Estimates from a network trained on simulations for known or invented materials (not simulated directly):

Zr3AuP (zirconium gold phosphide) in #63, neutral P vacancy defect (Vac_P), P-rich regime
functional: ML-DFT (r2SCAN)
E_f: 4.63 eV

Cd3S2Br2 in #12
functional: ML-r²SCAN+rVV10
shear modulus of elasticity: 16.9 GPa

a-In2O3-SnO2-GeO2 (molar ratio 51.5:36.4:12.1)
functional: ML-r²SCAN+rVV10
remark: a learned potential made the glass
Young's modulus (Y): 110 GPa

YBO3 in P3m1
functional: ML-r²SCAN+rVV10, quasi-harmonic to first order
mean linear thermal expansion coefficient at 300 K from r2SCAN: 5.1 ppm/K

CsRb2Ca3LaIn2Te9 in #1
functional: ML-hybrid DFT (HSE06)
estimated E_g: 2.33 eV

K2ZrS3 (potassium zirconium sulfide) in #12, neutral Zr vacancy defect (Vac_Zr), Zr-rich regime
functional: ML-DFT (r2SCAN)
E_f: 8.97 eV

amorphous Si0.46Al0.39Ti0.15O1.058N0.498
functional: an ML model of a learned potential
ρ_mass: 2.90 g/cc

YInTeO6 in #149, (20-21) face
functional: ML-DFT (r2SCAN)
surface energy σ: 1.32 J/m²

Li5CaF7 (lithium calcium fluoride) in #8
functional: ML-DFT (r2SCAN)
m_h*: 8.0 m_0

HfAl8VIr5Rh5 in #11
functional: ML-DFT (r2SCAN)
formation energy: -1.01 eV per atom

gold/aluminum arsenide (001)
functional: ML-DFT (r2SCAN)
interface energy E_int: 0.37 J/m²

ruthenium(0001)/Mo-terminated trimolybdenum silicide (110) interface
functional: ML-r²SCAN+rVV10
remark: this method failed a lab check
work of separation W_sep: 5.08 J/m²

FeW7(P2O7)8 in #2
functional: ML-r²SCAN+U
remark: without LO-TO splitting
top zone-centre optical mode: 1327 cm^-1

amorphous Si23Te58S19
functional: ML-r²SCAN with HSE06's shift
remark: a learned potential made the glass; this method failed a lab check
estimated Tauc-plot optical bandgap: 0.91 eV

rhodium germanide/silicon(111)
functional: ML-r²SCAN with HSE06 band edges
remark: this method failed a lab check
Schottky barrier to the conduction band: 0.60 eV

zirconyl oxalate in #129, (001) face
functional: ML-r²SCAN+rVV10
E_vac − E_VBM: 7.61 eV

bismuth(0001)/lanthanum aluminate (11−20) interface
functional: ML-r²SCAN+rVV10 with HSE06 band edges
Schottky barrier to the conduction band: 1.85 eV

Ca2Ti3O8 (calcium titanium oxide) in #12
functional: ML-hybrid DFT (HSE06)
optical dielectric constant: 4.13

La4GeTe2S in Imma
functional: ML-r²SCAN+rVV10
Drude plasma frequency: 3.01 eV

Mg7Cr2In2MoPd9 in #99
functional: ML-DFT (r2SCAN)
bulk modulus B_0: 110 GPa

ScPSe3S in #2, Zr substitutional on Sc (Zr_Sc)
functional: ML-hybrid DFT (HSE06)
remark: further charges may be stable
donor level (0/+1) above E_v: 1.56 eV

Sc3GaO6 in R-3, Ga vacancy, in the growth that favours it most
functional: ML-r²SCAN with HSE06 band edges
remark: further charges may be stable
formation energy with the Fermi level at midgap: 1.96 eV

Ta2Se contact to 1L MoSSe (Se side down)
functional: ML-r²SCAN+rVV10 with HSE06 band edges
remark: this method failed a lab check
Schottky barrier to the conduction band: 0.41 eV

Mg2In2SeS4 in #164, (10-10) face
functional: ML-r²SCAN+rVV10
E_vac − E_VBM: 5.58 eV

body-centered cubic molybdenum, isolated Ge solute atom
functional: ML-DFT (r2SCAN)
impurity solution energy relative to its pure element: -0.04 eV

a-Hf0.87Zn0.13O1.14N0.49
functional: ML-DFT (r2SCAN)
remark: a learned potential made the glass
DC dielectric constant: 22.4

amorphous Fe34W31B25Ti10 alloy
functional: ML-DFT (r2SCAN)
remark: a learned potential made the glass
mass density ρ_m: 11.52 g/cc

YbMgIn6 intermetallic in #123
functional: ML-DFT (r2SCAN)
bulk modulus B_0: 47.9 GPa

amorphous Si0.8Zr0.2O2 on SiGe3
functional: ML-r²SCAN with hybrid band edges
remark: a learned potential made the glass; this method failed a lab check
conduction band discontinuity (Si0.8Zr0.2O2 minus SiGe3): 3.49 eV

monoclinic lanthanum oxyorthosilicate
functional: ML-DFT (r2SCAN)
ε(0): 14.9

P6_3/mmc nickel arsenide (10-10) on a Pm-3m cesium bromide (110) substrate
functional: ML-r²SCAN+rVV10
remark: this method failed a lab check
work of separation W_sep: 0.29 J/m²

a-SiO2/a-HfO2 (oxide layer: 50% Ge + 50% V, 10.9×10¹⁴ cations/cm²)
functional: ML-DFT (r2SCAN)
remark: a learned potential made the glass; this method failed a lab check; the HfO2 is largely crystalline
V_th shift: -0.179 V